Rough figures, taken from calculations and perturbed at random

[approximate HSE06] BN [F-43m], Si occupying one B site as a nearest neighbour of an empty B lattice site (remark: v_B(-3) may not be converged): binding energy (attraction positive) for Si_B(+1) + v_B(-3) → Si_B–v_B(-2) = 2.66 eV
[approximate r2SCAN] MgO, Sn on Mg moving with a neighbouring V_Mg with charge 0, rock-salt: migration energy (in all three dimensions) = 3.08 eV
[approximate HSE06] zircon, ZrSiO4, complex of F in place of one O atom and a vacant Zr site: binding energy (positive if they attract) (F_O(+1) + v_Zr(-2) → F_O–v_Zr(-1)) = 1.88 eV
[approximate HSE06] monoclinic HfO2, N_O substitution beside substitutional In on the Hf sublattice: fixed-charge binding energy (q = -2) = -0.19 eV
[approximate HSE06] wurtzite BeO, missing O atom: thermodynamic +2/+1 level above the valence band = 4.51 eV
[approximate HSE06] cubic diamond (C), Be occupying one C site as a nearest neighbour of the Ge-on-C substitution: stabilization energy of the pair in Be_C(-1) + Ge_C(0) → Be_C–Ge_C(-1) = 0.64 eV
[approximate HSE06] rutile GeO2 [P42/mnm], nearest-neighbor pair of a Sb_Ge substitution and Ga replacing a Ge atom: binding energy (Fermi level at the valence band's top) = 0.37 eV
[approximate HSE06] 3C-SiC, V_C-V_C complex: binding energy of the pair in charge state +3 = -0.22 eV
[approximate HSE06] alpha-quartz SiO2 [P3221], B substituting for Si next to Mg substituting for Si (remark: B_Si–Mg_Si(-3) may not be converged): binding energy evaluated at the conduction band's bottom = -1.99 eV
[approximate HSE06] silicon, Sn on Si's site next to a vacancy of Si: -1/-2 level relative to the VBM = 0.71 eV
[approximate HSE06] rutile SnO2, 1NN complex of substitutional Zn on the Sn site with substitutional Zn on the Sn site (remark: the host may rearrange around Zn_Sn–Zn_Sn(+2); the host may rearrange around Zn_Sn(+2)): Fermi-level-dependent binding energy at the valence band's top = 1.48 eV
[approximate HSE06] α-Al2O3 [R-3c], first-neighbour pair formed by Zr at a site normally held by Al and the Zn_Al substitutional defect (remark: Zn_Al–Zr_Al(-3) has rearranged away from the named sites; some electrons of Zn_Al–Zr_Al(-3) may be the host's own): thermodynamic charge transition level (-1/-3) from the valence band = 7.81 eV